Surrogate-model predictions

{"compound": "α-Al2O3", "system": "Be_Al substitutional defect directly beside the Ca-on-Al substitution", "method": "ML-predicted HSE06", "pair binding energy at total charge 0 [eV]": 1.14}
{"compound": "zinc-blende InP", "system": "Ca atom occupying an In site paired with an extra, interstitial K atom", "method": "surrogate HSE06", "binding energy at E_F = mid-gap [eV]": 0.44}
{"compound": "rutile SnO2", "system": "-6 state of Cd_Sn + V_Sn complex", "method": "surrogate HSE06", "activation energy for migration [eV]": 2.09}
{"compound": "In2O3", "space_group": "Ia-3", "system": "Ta_In + V_In complex [-1], bixbyite", "method": "ML-HSE06", "kinetic barrier to long-range diffusion [eV]": 3.23}
{"compound": "monoclinic HfO2", "system": "Mo on Hf's site next to P on Hf's site", "method": "ML-HSE06", "binding energy (positive if they attract) (Mo_Hf(-1) + P_Hf(-2) → Mo_Hf–P_Hf(-3)) [eV]": 0.23}
{"compound": "GaAs", "system": "0 state of Zr(i), zinc-blende", "method": "ML-HSE06", "migration energy [eV]": 1.77}
{"compound": "diamond", "system": "Sn on C's site next to interstitial Ni", "method": "ML-estimated HSE06", "complex binding energy with E_F at the conduction band's bottom [eV]": 1.01}
{"compound": "bixbyite Y2O3", "system": "Na on the Y site paired with a Y vacancy in the -5 charge state", "method": "ML-estimated r2SCAN", "kinetic barrier to long-range diffusion [eV]": 2.3}
{"compound": "quartz (SiO2)", "space_group": "P3221", "system": "substitutional Y on the Si sublattice beside a Hf_Si substitution", "method": "estimated HSE06", "binding energy (positive if they attract) (Hf_Si(0) + Y_Si(-1) → Hf_Si–Y_Si(-1)) [eV]": -0.07}
{"compound": "Hf0.5Zr0.5O2 in hafnia's polar orthorhombic form, with Hf and Zr in alternate (001) planes", "system": "W substituting for Zr and the Mn-on-Hf substitution side by side", "method": "ML-predicted HSE06", "fixed-charge binding energy (q = -5) [eV]": -0.31}
{"compound": "alpha-quartz GeO2", "space_group": "P3121", "system": "Cu substituting for Ge directly beside an interstitial C atom", "method": "ML-HSE06", "binding energy in the neutral charge state [eV]": 6.64}
{"compound": "monoclinic ZrO2", "system": "Cu on Zr's site next to Ga on Zr's site", "method": "estimated HSE06", "remark": "shallow levels aren't counted", "+1/0 charge-state transition energy above the VBM [eV]": 0.5}
{"compound": "wurtzite BeO", "system": "Br interstitial, q = +3", "method": "surrogate HSE06", "migration energy [eV]": 2.4}
{"compound": "wurtzite GaN", "system": "interstitial Na next to interstitial Ni", "method": "ML-HSE06", "remark": "shallow levels aren't counted", "+2/+1 thermodynamic level (from VBM) [eV]": 1.35}
{"compound": "wurtzite ZnO", "system": "sulfur at an oxygen site paired with tantalum at a zinc site", "method": "surrogate HSE06", "Fermi-level-dependent binding energy at the valence band's top [eV]": -0.31}
{"compound": "sinoite (Si2N2O)", "system": "As substituting for N next to the O monovacancy", "method": "ML-predicted HSE06", "remark": "shallow levels aren't counted", "location of ε(+2/+1) above the valence band edge [eV]": 1.14}
{"compound": "4H-SiC", "system": "substitutional Mg on the C site neighboring substitutional vanadium on the C site", "method": "estimated HSE06", "binding energy of the complex ((Mg_{C}–vanadium_{C})^3+ from Mg_{C}^2+ + vanadium_{C}^+, isolated defects minus complex) [eV]": 0.37}
{"compound": "beta-Ga2O3", "space_group": "C2/m", "system": "nearest-neighbor pair of sodium in place of one gallium atom and substitutional lithium on the gallium sublattice", "method": "estimated HSE06", "neutral-state association energy [eV]": 2.17}
{"compound": "Si3N4", "space_group": "P63/m", "system": "migration of interstitial antimony, β-phase, charge +1", "method": "estimated r2SCAN", "activation energy for migration [eV]": 0.1}
{"compound": "wurtzite AlN", "system": "P_Al substitution beside lithium in place of one aluminum atom", "method": "ML-HSE06", "energy released by the reaction Li_Al(-2) + P_Al(+2) → Li_Al–P_Al(0) [eV]": 2.38}
{"compound": "CoSi2", "system": "Mg_Si–V_Si complex, fluorite-type", "method": "ML-estimated r2SCAN", "kinetic barrier to long-range diffusion [eV]": 1.93}
{"compound": "rhombohedral LaAlO3", "space_group": "R-3c", "system": "iron atom occupying an aluminum site paired with a tantalum atom occupying a lanthanum site", "method": "surrogate HSE06", "stabilization energy of the pair in Fe_Al(-1) + Ta_La(0) → Fe_Al–Ta_La(-1) [eV]": 0.42}
{"compound": "ZrSiO4", "space_group": "I41/amd", "system": "nearest-neighbour configuration of an empty Zr lattice site and a single Hf atom replacing Si", "method": "ML-predicted HSE06", "binding energy (positive if they attract) (Hf_Si(0) + v_Zr(-4) → Hf_Si–v_Zr(-4)) [eV]": 0.57}
{"compound": "zinc-blende SiGe", "space_group": "F-43m", "system": "Ga-on-Si substitution as a nearest neighbour of one Mg atom in place of a host Ge atom, an ordered alloy", "method": "ML-HSE06", "binding energy (attraction positive) for Ga_Si(-1) + Mg_Ge(0) + h⁺ → Ga_Si–Mg_Ge(0) [eV]": 0.64}
{"compound": "zinc-blende ZnSe", "system": "complex of a hydrogen atom at an interstitial site and an extra, interstitial manganese atom", "method": "estimated HSE06", "remark": "shallow levels aren't counted", "E_C − ε(+1/0) [eV]": 1.18}
{"compound": "periclase (MgO)", "system": "complex of Li in place of one Mg atom and a Cu interstitial", "method": "ML-HSE06", "remark": "shallow levels aren't counted", "0/-2 ionization level above the VBM [eV]": 6.34}
{"compound": "bulk hexagonal BN", "system": "first-neighbour pair formed by Cl occupying one N site and Ge substituting for B", "method": "estimated HSE06", "binding energy when E_F lies at the conduction band's bottom [eV]": 1.54}
{"compound": "TiN", "space_group": "Fm-3m", "system": "Li(N) diffusing via V(N), rock-salt", "method": "estimated r2SCAN", "migration enthalpy [eV]": 3.9}